Machine-learning estimates, not calculations

molybdenite (MoS₂) [P6₃/mmc], Ti_Mo–Naᵢ pair / ML-predicted DFT-HSE06 / binding energy (positive if they attract) (Ti_Mo(-2) + Na_i(+1) → Ti_Mo–Na_i(-1)) 0.88 eV
Si₂N₂O [Cmc2₁], B_Si–Ga_N pair / ML-estimated DFT-HSE06 / binding energy (positive if they attract) (between neutral defects) 3.04 eV
SiC [F-43m], vanadium migration by the vacancy mechanism, 3C, on Si's site, paired with a vacancy of Si, charge +2 / surrogate DFT-r2SCAN / migration barrier 5.81 eV
gallium arsenide (GaAs), As_Ga–Feᵢ pair / ML-DFT-HSE06 / binding energy (positive if they attract) (As_Ga(0) + Fe_i(0) → As_Ga–Fe_i(0)) 0.52 eV
ordered Hf₀.₅Zr₀.₅O₂ [Pc], B_Zr–Sc_Hf pair, an ordered alloy / ML-DFT-HSE06 / binding energy (positive if they attract) (B_Zr(-2) + Sc_Hf(-1) → B_Zr–Sc_Hf(-3)) -0.12 eV
SnO2 [P42/mnm], C migration by the interstitial mechanism, rutile, charge 0 / ML-estimated DFT-r2SCAN / migration barrier 1.61 eV
diamond-cubic C, Hf interstitial migration, charge state +2 / ML-predicted DFT-r2SCAN / migration barrier 2.68 eV
cubic BAs [F-43m], P_As–Hᵢ pair / ML-DFT-HSE06 / binding energy (positive if they attract) (Fermi level at the valence band's top) 0.57 eV
bixbyite In2O3 [Ia-3], As on In's site next to Sn on In's site / surrogate DFT-HSE06 / binding energy (positive if they attract) (Fermi level at mid-gap) -0.56 eV
monoclinic ZrO₂, Be_Zr–N_O pair / ML-DFT-HSE06 (remark: shallow levels aren't counted) / transition level above valence band (+5/+3) 0.99 eV
indium gallium zinc oxide (InGaZnO₄) [P2/m], Mg_Ga–P_Zn pair, an ordered alloy / ML-DFT-HSE06 / binding energy (positive if they attract) (Mg_Ga(-1) + P_Zn(+3) → Mg_Ga–P_Zn(+2)) 1.14 eV
Si, Cd_Si–Ga_Si pair / ML-DFT-HSE06 / binding energy (positive if they attract) (between neutral defects) 1.25 eV